# Neural-network predictions for materials that may not exist

Pd (space group Fm-3m), dilute solid solution of gold by ML-DFT-r2SCAN -> enthalpy of solution from the pure element -0.13 eV
a-HfSiO<sub>4</sub> with a crystalline Ta<sub>3</sub>HfC<sub>4</sub> overlayer by ML-DFT-r2SCAN (remark: a learned potential made the glass) -> unrelaxed work of separation 1.30 J/m2
Ga<sub>2</sub>VLa<sub>3</sub> (space group Cmmm) by ML-DFT-r2SCAN -> formation energy from the elements -0.34 eV per atom
ordered In<sub>0.6</sub>Al<sub>0.4</sub>N (space group P2<sub>1</sub>), 300 K by ML-DFT-r2SCAN -> isotopically pure κ<sub>ph</sub> 45 W/m·K
amorphous As49Y25Al21Sc5 oxide by ML-DFT-r2SCAN (remark: a learned potential made the glass) -> ΔE<sub>form</sub> -2.72 eV per atom
SnPdNiLaSb (space group P4/nmm) by ML-DFT-HSE06 -> estimated energy band gap 0.00 eV
tetragonal Ba<sub>4</sub>As<sub>2</sub>O (101)/cubic cadmium sulfide (100) heterojunction by ML-r2SCAN+rVV10 with HSE06 band edges -> valence band offset E<sub>v</sub>(Ba<sub>4</sub>As<sub>2</sub>O) − E<sub>v</sub>(CdS) 1.65 eV
PuAg<sub>3</sub>Br<sub>8</sub> (space group R-3m) by ML-DFT-HSE06 -> estimated energy band gap 0.00 eV
HgAl2SiAs4 (space group No. 121) by ML-DFT-r2SCAN -> bulk modulus 73 GPa
a-Fe<sub>74</sub>Hf<sub>14</sub>B<sub>12</sub> by ML-DFT-r2SCAN (remark: a learned potential made the glass) -> density 9.08 g/cm3
In<sub>3</sub>ZnLa<sub>4</sub> (space group P4/mmm) by ML-DFT-r2SCAN -> bulk modulus 49.2 GPa
SnTh<sub>8</sub>Ge<sub>3</sub>O<sub>20</sub> (space group P-1) by ML-DFT-r2SCAN -> bulk modulus 122 GPa
C15H19IN2O2S (space group P-1) by ML-r2SCAN+rVV10 -> formation energy from the elements -0.13 eV per atom
SnIrMnTi (space group F-43m), (100)-oriented surface by ML-DFT-r2SCAN -> surface energy γ 1.60 J/m2
non-crystalline Ta<sub>2</sub>O<sub>5</sub>-doped ZnO (10.5 mol% Ta<sub>2</sub>O<sub>5</sub>) by ML-r2SCAN+rVV10 (remark: a learned potential made the glass) -> per-atom formation energy -1.99 eV per atom
La2Mo3O12 (space group P2/c), (10-1) surface by ML-RPBE -> DFT (RPBE) adsorption energy for H* 0.43 eV